Estimated by a model fitted to DFT

| formula | space group | system | method | binding energy (positive = bound) for Fermi energy at the conduction band edge [eV] |
|---|---|---|---|---|
| monoclinic hafnium oxide | #14 | Ag substitutional on Hf complexed with a P substitutional on O | surrogate HSE06 hybrid DFT | -0.02 |